Estimates, from a fitted model

# ML-estimated modulus of compression [GPa]; ML-estimated melting point T_m [K]; ML-estimated thermal conductivity [W/m·K]; ML-estimated Debye θ [K]
HoO6 = 29.9, 657, 1.67, 267
Nd2MoS6 = 70, 1556, 1.62, 283
KSe = 18.3, 876, 1.10, 188
Ba2Ta2SO10 = 78, 1775, 1.76, 322
SnSeSi = 49.6, 897, 6.2, 251
Sb2Se5 = 20.8, 684, 0.96, 166
GeSn6O8 = 36.9, 1074, 2.10, 261
Ni0.9Co0.1Pt = 234, 1670, 65, 312
Ba2Mn3Ag3F13 = 61, 1026, 0.94, 274
TmSc2Te4 (R-3m) = 48.1, 1731, 3.59, 219
Sc0.34Zr0.5F3.66 = 46.2, 984, 2.90, 401
PrMn = 43.3, 1144, 5.7, 193
Ba3Al2GaSb4As = 38.3, 1357, 1.17, 211
Co2SiSe4 = 65, 1169, 2.11, 266
TlGaMo2O8 = 38.0, 1157, 1.99, 269
Rb4Na3Ca2MgH13 = 22.0, 831, 2.06, 345
RbF3 = 16.5, 426, 0.96, 180
Tm6Sr3S17P2 = 62, 1554, 1.02, 279
TlAlTe2 = 23.0, 1146, 0.61, 153
Tb2Pb2O7 = 165, 1819, 1.64, 373
Ru2Se3 (#11) = 111, 1341, 3.75, 288
LaMn0.62Ga0.38O3 = 158, 1956, 2.84, 425
CdCo2Se4 = 86, 1226, 2.29, 254
BeSn2Te2Se = 33.3, 952, 0.87, 186
KGaBP2HO9 = 53, 1125, 2.01, 484
KZn3P3O12 = 42.4, 1161, 1.84, 367
Mn0.68Fe0.32NiSn (#194) = 108, 1233, 15.8, 306
CoTe = 81, 1293, 15.1, 266
CsAs2Ir2 = 56, 1612, 10.1, 203
Li3GaH6 = 23.9, 595, 2.96, 515
Fe(AsO3)2 = 154, 1281, 8.4, 543
Os12As5 = 282, 1953, 9.7, 325